ML-r²SCAN gives PdRhRu2Sc4 (R-3m, no. 166) an energy of formation of -0.84 eV/atom.

an ML model of a learned potential predicts that melt-quenched amorphous S0.73Sb0.16Si0.11 has a density of 2.72 g/cm³.